Neural-network predictions.

[ML-r2SCAN+U and HSE06] Li2CaB14H20 [C222]: static εr = 5.0